CuPd(110) deposited on W-terminated tungsten carbide-type WC(0001) / ML-r²SCAN+rVV10 (remark: this method failed a lab check) / work of separation 4.67 J/m2
LaOCl(001)/PtGe2(101) interface / ML-r²SCAN+rVV10 (remark: this method failed a lab check) / work of separation 0.42 J/m2
Mg4Al2Ga2Te5S5 in Cmc21 / ML-r²SCAN+rVV10 / conduction-band effective mass 0.38 m₀
Sr3SnO(100)/InP(100) interface / ML-r²SCAN+rVV10 (remark: this method failed a lab check) / work of separation 1.82 J/m2
(100)-oriented orthorhombic RbAcMo2O8 surface in Pbcn / ML-DFT (r2SCAN) / surface energy per unit area 0.32 J/m2
V7B8Ir3Ru3 in I-4 / ML-DFT (r2SCAN) / shear modulus of elasticity 153 GPa
HgLaPb3S in P-6, (11-20) surface / ML-DFT (LDA) / surface energy per unit area 0.54 J/m2
trigonal Nb2Ru3Cd in P-3m1 / ML-DFT (r2SCAN) / shear modulus of elasticity 96 GPa
hexagonal Ta6Al12Ag23B24 in P-6m2 / ML-DFT (r2SCAN) / shear modulus of elasticity 64 GPa
orthorhombic La4Y6Ti7O29 in Cmc21 / ML-DFT (r2SCAN) / r2SCAN electronic dielectric constant 5.06
amorphous Ge49Sb19S20Se12 / ML-r²SCAN+D3 (remark: a learned potential made the glass) / E_form -0.05 eV/atom
hexagonal KNiBO3 in P-6, V_O^{0} defect, O-rich / ML-r²SCAN+U / formation energy 5.88 eV